Estimates from a network trained on simulations (not simulated directly).

When bilayer NbTe4Ru is calculated with ML-r2SCAN+rVV10 (remark: this method failed a lab check), the work of separation is 0.370 J/m².
We ran ML-r2SCAN+rVV10 on bilayer ZrTeS (remark: this method failed a lab check) and found that its work of separation is 0.283 J/m².
We ran ML-r2SCAN+rVV10 on a bilayer of Mg2In2Te5 (remark: this method failed a lab check) and found that its work of separation is 0.244 J/m².
We ran ML-r2SCAN+rVV10 on bilayer Ti5As2S4 (remark: this method failed a lab check) and found that its work of separation is 0.396 J/m².